Estimated by a model fitted to DFT

Within ML-r2SCAN, the As_Pt-V_Pt pair in Pt (fcc) is found to have an energy barrier for diffusion (excluding formation) of 0.88 eV.
Within estimated HSE06, a complex of Ag at a Si site and Ge at a Si site in 4H-SiC (remark: shallow levels aren't counted) is found to have a -1/-2 level relative to the VBM of 1.68 eV.
The Ag-on-Zr substitution directly beside Al on the Zr sublattice in Hf0.5Zr0.5O2 in hafnia's polar orthorhombic form, with Hf and Zr in alternate (001) planes was studied in surrogate HSE06 (remark: shallow levels aren't counted), where its -2/-3 level below the conduction band minimum equals 3.48 eV.
The S_C-Be_i complex in diamond was studied in surrogate HSE06 (remark: shallow levels aren't counted), where its ε(+2/+1) − E_V equals 2.24 eV.
The Re_Sn-Sb_Sn pair in rutile SnO2 (P42/mnm) was studied in estimated HSE06, where its energy gain upon Re_Sn(+2) + Sb_Sn(+1) → Re_Sn–Sb_Sn(+3) equals -0.64 eV.
The first-neighbour pair formed by one P atom in place of a host Zn atom and a single Zn vacancy in InGaZnO4 (P2/m) (an ordered alloy) was studied in ML-estimated HSE06 (remark: shallow levels aren't counted), where its (+3/+2) level measured from the valence band maximum equals 0.15 eV.
As in interstitial configuration [+1] in wurtzite GaN was studied in estimated HSE06, where its migration energy equals 1.1 eV.
Ni at an interstitial site with one Cu atom in an interstitial position as its nearest neighbour in ferroelectric orthorhombic HfO2 was studied in surrogate HSE06, where its charge-neutral pair binding energy equals 0.58 eV.
Fe on the Al sublattice paired with Ga substituting for Al at nearest-neighbour distance in α-Al2O3 (R-3c) was studied in surrogate HSE06, where its charge-neutral pair binding energy equals 0 eV.
Within ML-predicted HSE06, Cd at a site normally held by Sc next to Zn substituting for Sc in bixbyite Sc2O3 is found to have a binding energy of the pair in charge state +2 of 0.36 eV.
B on Si's site next to Ti on Zr's site in zircon, ZrSiO4 was studied in surrogate HSE06, where its binding energy (positive if they attract) (Fermi level at mid-gap) equals 0.15 eV.
One Mg atom in place of a host La atom immediately neighbouring substitutional F on the O site in rhombohedral LaAlO3 (R-3c) was studied in ML-HSE06 (remark: shallow levels aren't counted), where its transition level above valence band (+1/0) equals 0.25 eV.
Within ML-estimated r2SCAN meta-GGA, vanadium migration by the interstitial mechanism in GaAs (F-43m) (zinc-blende, charge 0) is found to have a migration barrier of 1.14 eV.
The Si-on-O substitution next to P substituting for Zr in monoclinic ZrO2 was studied in estimated HSE06, where its complex binding energy, P_Zr(+1) + Si_O(+2) → P_Zr–Si_O(+3) equals 2.84 eV.
A complex of C at a Si site and substitutional In on the Si sublattice in β-Si3N4 was studied in ML-predicted HSE06 (remark: shallow levels aren't counted), where its 0/-1 ionization level above the VBM equals 1.23 eV.
Within surrogate HSE06, substitutional Sb on the Si sublattice next to a Cr interstitial in silicon (remark: shallow levels aren't counted) is found to have a transition level above valence band (+2/+1) of 0.7 eV.